Output of a DFT surrogate for materials that may not exist (not first-principles results).

According to ML-r2SCAN meta-GGA, the LiBiSe2(0001) surface [P3m1, no. 156] has an ionization potential of 5.06 eV.
At the ML-r2SCAN meta-GGA level, the Na2Ca3PuS6(001) surface [C2/m, no. 12] shows an ionization potential of 3.94 eV.
At the ML-r2SCAN meta-GGA level, the Y4Bi2O9(11-1) surface [P2_1/c, no. 14] shows an ionization potential of 5.02 eV.
According to ML-r2SCAN meta-GGA, the (001) surface of Hg3CdTe4 [I-42m] has an ionization potential of 5.30 eV.